Estimates, from a fitted model

# ML-estimated forbidden gap [eV]; ML-estimated high-frequency permittivity; ML-estimated coefficient of linear thermal expansion [×10⁻⁶ K⁻¹]; ML-estimated Debye temperature [kelvins]
BaCo0.1Mn1.9As2 (I4/mmm) | 0.75, 11.3, 16.4, 260
Ba0.14Sr0.86Si2 | 0.78, 12.6, 13.3, 370
Ta2.4Nb3.6VSb3O25 | 3.16, 4.18, 0.2, 410
Zn3Tl2Te4 | 1.39, 9.7, 16.8, 150
Er4Sr3O9 | 5.47, 3.62, 9.2, 380
Cr4Ge2Pt4S7Se5 | 0.99, 11.7, 9.8, 250
GaIn3As0.3Sb3.7 | 0.26, 14.7, 6.1, 220
Ag2S0.98Mo0.02O3 | 3.11, 4.17, 20.9, 190